Machine-learning estimates, not calculations

ML-predicted r2SCAN+rVV10 gives Co2FeSi(110) covered by zirconium carbide (100) a work of interfacial separation of 3.43 J/m2. ML-predicted r2SCAN+rVV10 predicts that hexagonal zinc sulfide (0001)A covered by SnSb2Te4(0001) has a work of interfacial separation of 0.38 J/m2. ML-predicted r2SCAN+rVV10 predicts that the platinum(111)–beryllium aluminate (101) interface (remark: this method failed a lab check: a work of adhesion's change between two substrates) has a work of separation (WoS) of 1.43 J/m2. ML-predicted r2SCAN+rVV10 gives hafnium digermanide (021) covered by tantalum nitride (10-10) [P-6m2] a work of interfacial separation of 1.01 J/m2.